Machine-learning estimates, not calculations

ML-r2SCAN+rVV10 run on Pnma Ni2Ge(001) on I4/m Nb21S8(110) finished: work of interfacial separation = 4.71 J/m2
ML-r2SCAN+rVV10 run on body-centered cubic tungsten(100) deposited on ErMg(110) finished: work of interfacial separation = 3.74 J/m2
ML-r2SCAN+rVV10 run on P63/mmc Mo2GaC(10-10) on P-6m2 MoP(10-10) finished: work of interfacial separation = 2.39 J/m2
ML-r2SCAN+rVV10 run on Fm-3m PtIn2(111) on P63/m Sr3GaN3(0001) (remark: this method failed a lab check: work of separation) finished: work of interfacial separation = 1.64 J/m2
ML-r2SCAN+rVV10 run on hexagonal cobalt(10-11) deposited on Ta2Se3(10-1) finished: work of interfacial separation = 1.55 J/m2
ML-r2SCAN+rVV10 run on Co2Al9(001) deposited on aluminum diboride (10-12) finished: work of interfacial separation = 3.07 J/m2
ML-r2SCAN+rVV10 run on TiAlN2(001) [rock salt (100)] deposited on lithium zinc nitride (110) (remark: this method failed a lab check: work of separation) finished: work of interfacial separation = 1.93 J/m2
ML-r2SCAN+rVV10 run on Ta4N5(100) deposited on A15 tungsten(111) finished: work of interfacial separation = 4.7 J/m2
ML-r2SCAN+rVV10 run on actinium(111) deposited on iridium(100) finished: work of interfacial separation = 4.42 J/m2
ML-r2SCAN+rVV10 run on Ga(010) on TiO2(001) (brookite structure) (remark: this method failed a lab check: a work of adhesion's change between two substrates) finished: work of separation (WoS) = 0.75 J/m2
ML-r2SCAN+rVV10 run on platinum monogermanide (001) deposited on molybdenum digermanide (001) finished: work of interfacial separation = 2.7 J/m2
ML-r2SCAN+rVV10 run on LaZn(110) deposited on rhombohedral lanthanum aluminate (10-11) (remark: this method failed a lab check: work of separation) finished: work of interfacial separation = 1.72 J/m2
ML-r2SCAN+rVV10 run on P4/mcc NbTe4(110) on Pbam Ca2SnO4(101) (remark: this method failed a lab check: work of separation) finished: work of interfacial separation = 0.63 J/m2
ML-r2SCAN+rVV10 run on VTc(110) deposited on bismuth oxide (10-1) (remark: this method failed a lab check: work of separation) finished: work of interfacial separation = 1.49 J/m2
ML-r2SCAN+rVV10 run on KYS2(10-14) deposited on phosphorus pentoxide (100) finished: work of interfacial separation = 0.3 J/m2
ML-r2SCAN+rVV10 run on film of sodium(110) on Si-terminated pentamolybdenum trisilicide (110) (W5Si3 type) (remark: this method has passed no lab check, and failed one on pairs that react) finished: work of separation (WoS) = 1.31 J/m2